Neural-network predictions for known or invented materials.

Formula, Method, Energy per unit interface area [J/m^2]
GaN(0001̄)/RhGa interface, ML-r²SCAN, 1.83